Compound	Symmetry	Case	Method	Remark	Result
amorphous SiO2/HfO2 with an oxide layer of 75% Ac and 25% Zr	-	-	ML-r2SCAN	a learned potential made the glass; this method failed a lab check; the HfO2 is largely crystalline	V_t shift -0.507 V
Fe3Pb2Hg	No. 194	(10-10)-oriented surface	ML-r²SCAN+rVV10	-	surface energy γ 0.85 J/m2
amorphous Cr65Ge19W16 oxide	-	-	ML-r²SCAN+rVV10	a learned potential made the glass	energy of formation -2.10 eV per atom
K4ThO4	No. 2	N_O	ML-r²SCAN with HSE06 band edges	further charges may be stable	(0/-1) defect level above the top of the valence band 2.57 eV
interface between chromium and cadmium telluride (110)	-	-	ML-r2SCAN	-	areal energy density of the interface 1.85 J/m2
Gd2HfTiN4	Pnnm	(100) surface	an ML model of the study of adsorption in HSE06+D4 (starting from r²SCAN's structures)	-	HSE06+D4 adsorption energy of hydrogen -0.97 eV
rock salt-type niobium carbide (001)–strontium(001) interface	-	-	ML-r²SCAN+rVV10	this method failed a lab check	interfacial work of separation 1.22 J/m2
P6/mmm TiB2(10-12) on P63mc CuI(10-10)	-	-	ML-r²SCAN+rVV10 with HSE06 band edges	this method failed a lab check	Φ_Bn 1.50 eV
Fm-3m TbN(100) on 4H SiC(0001)A	-	-	ML-r²SCAN+rVV10 with HSE06 band edges	4f levels left out	VBM of the film relative to the substrate 0.25 eV
a-(SiO2)0.674(In2O3)0.163(SrO)0.163	-	-	ML-r²SCAN with HSE06's shift	a learned potential made the glass; this method failed a lab check	estimated Tauc optical gap 4.38 eV
Y6Ag2Hg	Immm	(101) surface	ML-r2SCAN	-	work function Φ 3.46 eV
La2(SeO3)3	No. 2	-	ML-r²SCANh	-	high-frequency relative permittivity 3.36
Y2O2(CN2)	No. 194	(10-12)-oriented surface	ML-r2SCAN	-	VBM depth below vacuum 5.21 eV
interface between Zr2Ga and InAlAs2(001)	-	-	ML-r2SCAN	-	areal energy density of the interface -0.25 J/m2
a-SiO2/a-HfO2 interface with Mg–Po oxide interlayer (cation ratio 75:25)	-	-	ML-r2SCAN	a learned potential made the glass; this method failed a lab check; the HfO2 is largely crystalline	V_t shift -0.640 V
K0.5Ag0.5TaO3/LaScO3 on SrTiO3(001)	-	-	an ML model of a dielectric-dependent hybrid with spin–orbit coupling	this method failed a lab check	CBM of the second layer relative to the first layer 2.53 eV